compound; symmetry; functional; resistivity ρ at 300 K [micro-ohm cm]
cubic LaAu₂In; Fm3̄m; ML-r2SCAN meta-GGA; 43.5